1. F2H5LaN2 (P21/c): ML-r²SCAN+rVV10 m_h* 4 m_0